Formula & Space group & Case & Method & Remark & Result \\
\hline
Ta$_6$CrO$_{16}$ & #6 & antisite chromium on the oxygen sublattice & ML-r2SCAN with HSE06 band edges & further charges may be stable & trap level E$_t$ − E$_v$ (0/-) 1.10 eV \\
W(110)/GaPO$_4$(01$\bar{1}$2) (berlinite type) interface & - & - & ML-r2SCAN+rVV10 with HSE06 band edges & - & n-type SBH 2.50 eV \\
CsAuUTe3 & Cmcm & (100) surface & ML-r2SCAN+rVV10 & - & surface energy 0.52 J/m² \\
Pd$_2$Mg & #62 & neutral magnesium vacancy, Mg-rich chemical potentials & ML-r2SCAN meta-GGA & - & formation energy 2.95 eV \\